Rough figures, taken from calculations and perturbed at random

compound  space group  system  functional  remark  result
Si-I  -  Al in place of one Si atom paired with a Ni interstitial  approximate HSE06  at or just beyond a band edge in HSE06  ε(+1/0) measured down from the conduction band edge 1.68 eV
wurtzite ZnO  -  N_O-N_O complex  approximate HSE06  -  distance of the +2/-1 level below the conduction band 1.46 eV
cubic Y2O3  -  Si_Y-V_O complex  approximate HSE06  -  transition level below conduction band (+1/-1) 1.19 eV
β-Si3N4  -  oxygen at a nitrogen site beside carbon in place of one silicon atom  approximate HSE06  -  -1/-2 level below the conduction band minimum 1.05 eV
zinc-blende GaAs  F-43m  O in place of one As atom  approximate HSE06  the host may rearrange around O_As(-1)  distance of the +1/-1 level below the conduction band -0.09 eV
h-BN  -  N on B's site next to a vacancy of B  approximate HSE06  N_B–v_B(+3) can rearrange into a lower defect; a lower state of N_B–v_B(+3) may be missing; N_B–v_B(+3) may not be converged; N_B–v_B(+2) may not be converged  transition level below conduction band (+3/+2) 5.74 eV
β-Ga2O3  -  S substituting for O with Li on the Ga sublattice as its nearest neighbour  approximate HSE06  Li_Ga–S_O(+4) has rearranged away from the named sites  +4/+2 thermodynamic level below the CBM 1.38 eV
zinc-blende SiGe  -  Si monovacancy with C on the Si sublattice as its nearest neighbour, an ordered alloy  approximate HSE06  C_Si–v_Si(0) can rearrange into a lower defect; C_Si–v_Si can rearrange into a lower defect  distance of the +1/0 level below the conduction band 0.69 eV
4H-SiC  -  extra, interstitial hydrogen atom beside a Cl_C substitution  approximate HSE06  -  0/-1 transition level relative to the CBM (downward) 0.24 eV
α-quartz SiO2  -  Ge_Si-N_O complex  approximate HSE06  -  distance of the +1/0 level below the conduction band 6.61 eV
diamond  -  complex of Be replacing a C atom and Mg at a C site  approximate HSE06  -  -1/-2 transition level relative to the CBM (downward) 2.48 eV
w-AlN  -  vacancy on the Al site paired with a V_N vacancy  approximate HSE06  at or just beyond a band edge in HSE06  charge transition level (-2/-3) below the conduction band minimum -0.51 eV
α-Al2O3  -  Ga substituting for Al paired with a Si atom occupying an Al site  approximate HSE06  -  transition level below conduction band (+1/-1) 1.51 eV
ZrSiO4  I41/amd  Al_Si substitutional defect as a nearest neighbour of Al on the Si sublattice  approximate HSE06  -  CBM-referenced depth of ε(0/-2) 5.18 eV
monoclinic HfO2  P21/c  Cu_i interstitial beside a Sn_Hf substitution  approximate HSE06  -  E_C − ε(+3/+2) 5.09 eV
baddeleyite (ZrO2)  -  C on O's site next to Cl on O's site  approximate HSE06  the host may rearrange around C_O–Cl_O(+7); C_O–Cl_O(+7) may not be converged; a level of C_O–Cl_O may be missing  +7/+4 thermodynamic level below the CBM 2.77 eV
zinc-blende BAs  -  Si_As-V_B pair  approximate HSE06  -  -1/-2 transition level relative to the CBM (downward) 1.03 eV
zircon-type HfSiO4  -  nearest-neighbor pair of a vacancy on the Hf site and Si substituting for Hf  approximate HSE06  -  CBM-referenced depth of ε(-1/-2) 6.03 eV
periclase (MgO)  -  Ti in place of one Mg atom next to a H atom at an interstitial site  approximate HSE06  -  +3/+2 thermodynamic level below the CBM 3.45 eV
zinc-blende GaP  F-43m  O on P's site next to a vacancy of P  approximate HSE06  the host may rearrange around O_P–v_P(0); O_P–v_P(-1) can rearrange into a lower defect; the host may rearrange around O_P–v_P(-1); O_P–v_P can rearrange into a lower defect  E_C − ε(0/-1) 1.48 eV
wurtzite GaN  P63mc  complex of one Al atom in place of a host Ga atom and a vacancy on the N sublattice at nearest-neighbour separation  approximate HSE06  -  E_C − ε(+3/+1) 2.75 eV
Hf0.5Zr0.5O2 in hafnia's polar orthorhombic form, with Hf and Zr in alternate (001) planes  -  Sr_Hf substitutional defect as a nearest neighbour of La occupying one Hf site  approximate HSE06  the host may rearrange around La_Hf–Sr_Hf(+1)  CBM-referenced depth of ε(+1/0) 5.06 eV